crystal  symmetry  case  functional  remark  result
LaSc0.25Al0.75O3/Sr0.5Pb0.5Zr0.75Ti0.25O3 heterojunction grown on AgTaO3(001)  -  -  an ML model of a dielectric-dependent hybrid + SOC  this method failed a lab check  Ev(LaAl0.75Sc0.25O3) - Ev(Sr0.5Pb0.5Zr0.75Ti0.25O3) -1.0 eV
HgZn3Se4  Pmn21  Se on Zn's site  ML-r2SCAN+rVV10 with HSE06 band edges  further charges may be stable  trap level Et − Ev (+/0) 0.4 eV